{"compound": "AsCsS4Sr", "space_group": "P21/m", "method": "ML-HSE06", "estimated bandgap energy [eV]": 3.07}
{"compound": "CuN5NiZr8", "space_group": "Cmc21", "method": "ML-HSE06", "estimated bandgap energy [eV]": 0.00}
{"compound": "Sr2BeGe2O7", "space_group": "P-421m", "method": "ML-HSE06", "estimated bandgap energy [eV]": 5.65}
{"compound": "EuF12GdLi2Ni2", "space_group": "P-1", "method": "ML-HSE06", "estimated bandgap energy [eV]": 3.38}
{"compound": "BeNp3S7", "space_group": "Pmma", "method": "ML-HSE06", "estimated bandgap energy [eV]": 1.31}
{"compound": "Cd4TiN4", "space_group": "P63mc", "method": "ML-HSE06", "estimated bandgap energy [eV]": 1.18}
{"compound": "YBeCeN3", "space_group": "P21/m", "method": "ML-HSE06", "estimated bandgap energy [eV]": 1.64}
{"compound": "BO8P2RbZn", "space_group": "P-1", "method": "ML-HSE06", "estimated bandgap energy [eV]": 6.88}
{"compound": "Ca2H3Lu5O11", "space_group": "C2", "method": "ML-HSE06", "estimated bandgap energy [eV]": 5.67}
{"compound": "Ca6P3F", "space_group": "Cmc21", "method": "ML-HSE06", "estimated bandgap energy [eV]": 0.00}
{"compound": "Pb3YPt2O9", "space_group": "P-3m1", "method": "ML-HSE06", "estimated bandgap energy [eV]": 0.00}
{"compound": "BaLaO6ScTi", "space_group": "P4mm", "method": "ML-HSE06", "estimated bandgap energy [eV]": 4.07}
{"compound": "Ag3Ca6F27Fe3Mn", "space_group": "Cmmm", "method": "ML-HSE06", "estimated bandgap energy [eV]": 1.99}
{"compound": "O10PbTi4", "space_group": "Pmm2", "method": "ML-HSE06", "estimated bandgap energy [eV]": 2.74}
{"compound": "Br4NaYb", "space_group": "Pnma", "method": "ML-DD-RSH-CAM with spin-orbit coupling", "estimated bandgap energy [eV]": 3.89}
{"compound": "Be2S11Ti5V", "space_group": "R-3m", "method": "ML-HSE06", "estimated bandgap energy [eV]": 0.23}
{"compound": "CaHNi2Si", "space_group": "P2/m", "method": "ML-HSE06", "estimated bandgap energy [eV]": 0.00}
{"compound": "Sn2SiO4", "space_group": "Cc", "method": "ML-HSE06", "estimated bandgap energy [eV]": 2.72}
{"compound": "AcAsBiLaO2", "space_group": "R-3", "method": "ML-HSE06", "estimated bandgap energy [eV]": 0.28}
{"compound": "InO9Pb3Pt2", "space_group": "P63/mmc", "method": "ML-HSE06", "estimated bandgap energy [eV]": 0.00}
{"compound": "Cl5Na2Sr", "space_group": "Cmcm", "method": "ML-HSE06", "estimated bandgap energy [eV]": 0.45}
{"compound": "Ca23Nb4O32Zr", "space_group": "Cm", "method": "ML-HSE06", "estimated bandgap energy [eV]": 1.40}
{"compound": "F7H4NSnZr", "space_group": "Pmna", "method": "ML-HSE06", "estimated bandgap energy [eV]": 5.21}
{"compound": "Ag2Mn3Se6", "space_group": "C2/m", "method": "ML-HSE06", "estimated bandgap energy [eV]": 0.00}
{"compound": "ordered GeSe1.5S0.5", "space_group": "P42/nmc", "method": "ML-HSE06", "estimated bandgap energy [eV]": 1.35}
{"compound": "Ag3Fe2S6", "space_group": "I4/mmm", "method": "ML-HSE06", "estimated bandgap energy [eV]": 0.00}
{"compound": "Ca2O7P2", "space_group": "C2/c", "method": "ML-HSE06+D3", "estimated bandgap energy [eV]": 7.42}
{"compound": "Ir4Na3O12", "space_group": "P1", "method": "ML-HSE06", "estimated bandgap energy [eV]": 0.22}
{"compound": "MgCd3(CO3)4", "space_group": "R-3", "method": "ML-HSE06", "estimated bandgap energy [eV]": 5.14}
{"compound": "MnCd8Al15Cl8As32", "space_group": "I-4", "method": "ML-HSE06", "estimated bandgap energy [eV]": 0.05}
{"compound": "Ba5Sb2Si", "space_group": "Pnma", "method": "ML-HSE06", "estimated bandgap energy [eV]": 0.78}
{"compound": "BiCuSe4Zn2", "space_group": "I-42m", "method": "ML-DD-RSH-CAM with spin-orbit coupling", "estimated bandgap energy [eV]": 1.32}